Approximate values from a learned model for known or invented materials:

formula; space group; functional; bulk modulus [GPa]
NH4H2PO3; P21/c; ML-r2SCAN+rVV10; 23